Estimated by a model fitted to DFT

surrogate HSE06 gives one Co atom in an interstitial position in the first coordination shell of interstitial Cu in alpha-Al2O3 (R-3c) an energy lowering upon pairing, Co_i(+1) + Cu_i(+1) → Co_i–Cu_i(+2) of 0.07 eV.